Machine-learning estimates, not calculations

HfSiO4 (I41/amd), Al on Si's site next to a vacancy of Si by ML-HSE06 (remark: shallow levels aren't counted) -> (5-/2-) transition level above the valence band 3.4 eV
beta-Ga2O3 (C2/m), F on O's site next to Zr on Ga's site by estimated HSE06 -> E<sub>b</sub> ((F<sub>O</sub>–Zr<sub>Ga</sub>)<sup>2+</sup> from F<sub>O</sub><sup>+</sup> + Zr<sub>Ga</sub><sup>+</sup>, energy cost of separating the pair) -0.62 eV
baddeleyite (zirconia), Zr-site Ag complexed with Zr-site Al (Ag<sub>Zr</sub>–Al<sub>Zr</sub>) by estimated HSE06 -> E<sub>b</sub> ((Ag<sub>Zr</sub>–Al<sub>Zr</sub>)<sup>4-</sup> from Ag<sub>Zr</sub><sup>3-</sup> + Al<sub>Zr</sub><sup>-</sup>, energy cost of separating the pair) -0.03 eV
HfO2 (Pca21), Y on Hf's site next to interstitial Na by estimated HSE06 -> E<sub>b</sub> (neutral defects, energy cost of separating the pair) 5.37 eV
4H-silicon carbide (P6<sub>3</sub>mc), Si-site I complexed with C-site Sn (I<sub>Si</sub>–Sn<sub>C</sub>) by estimated HSE06 -> E<sub>b</sub> ((I<sub>Si</sub>–Sn<sub>C</sub>)<sup>3+</sup> from I<sub>Si</sub><sup>3+</sup> + Sn<sub>C</sub><sup>0</sup>, energy cost of separating the pair) 0.48 eV
B1 magnesium oxide, Mg-site Sn complexed with K at an interstitial site (Sn<sub>Mg</sub>–K<sub>i</sub>) by ML-HSE06 -> E<sub>b</sub> (Fermi level in the middle of the gap, energy cost of separating the pair) -0.81 eV
GeO2 (P42/mnm), B migration by the interstitial mechanism, rutile, charge +1 by ML-predicted r²SCAN -> migration barrier 1.5 eV
wurtzite AlN (P63mc), Si on Al's site next to interstitial C by ML-estimated HSE06 -> E<sub>b</sub> ((Si<sub>Al</sub>–C<sub>i</sub>)<sup>0</sup> from Si<sub>Al</sub><sup>+</sup> + C<sub>i</sub><sup>-</sup>, energy cost of separating the pair) 1.25 eV
2H-molybdenum disulfide, Mo-site Ti complexed with Mo-site Ti (Ti<sub>Mo</sub>–Ti<sub>Mo</sub>) by surrogate HSE06 -> E<sub>b</sub> (neutral defects, energy cost of separating the pair) 0.12 eV
low quartz (silica), Si-site Sc complexed with N at an interstitial site (Sc<sub>Si</sub>–N<sub>i</sub>) by ML-estimated HSE06 -> E<sub>b</sub> (Fermi level in the middle of the gap, energy cost of separating the pair) 0.61 eV
wurtzite GaN (P63mc), As on N's site next to W on Ga's site by surrogate HSE06 (remark: shallow levels aren't counted) -> (0/+) donor level above the valence band 2.81 eV
β-silicon nitride (P6<sub>3</sub>/m), N-site S complexed with O at an interstitial site (S<sub>N</sub>–O<sub>i</sub>) by estimated HSE06 -> E<sub>b</sub> (Fermi level at the valence band maximum, energy cost of separating the pair) 0.75 eV